formula & space group & theory & energy separation of the spin-split valence bands [meV] \\
\hline
Re2N2BrCl & Pmm2 & ML-r2SCAN + spin-orbit coupling & 6.85 \\
Li6Ag3Te3Se9I2Br & R3m & ML-r2SCAN + spin-orbit coupling & 1.25 \\
barium yttrium silver sulfide (BaYAgS3) & Cmcm & ML-r2SCAN + spin-orbit coupling & 0.00 \\
Li4CdHgPt2O8 & R-3m & ML-r2SCAN + spin-orbit coupling & 0.00 \\
C4H2ClIN2 & Pnma & ML-r2SCAN + spin-orbit coupling & 0.00 \\
Hg4SiS6 & I4 & ML-r2SCAN + spin-orbit coupling & 10.10 \\
LiAgO & I4/mmm & ML-r2SCAN + spin-orbit coupling & 0.00 \\
C36H36Fe2O2Te2Sn & P1 & ML-r2SCAN + spin-orbit coupling & 9.28 \\
potassium tantalum vanadium oxide (KTaV2O8) & Pnma & ML-r2SCAN + spin-orbit coupling & 0.00 \\
lithium strontium zinc oxide (Li2SrZn2O4) & C2/m & ML-r2SCAN + spin-orbit coupling & 0.00 \\
Ge8H10N2O7S & P-1 & ML-r2SCAN + spin-orbit coupling & 0.00 \\
Rb6SiAg2Sn3S12 & Cmcm & ML-r2SCAN + spin-orbit coupling & 0.00 \\